# Machine-learning estimates (not calculations)

| crystal | space group | method | optical reflectivity R at 633 nm [%] |
|---|---|---|---|
| Ni4In | I4/m | ML-r2SCAN | 65 |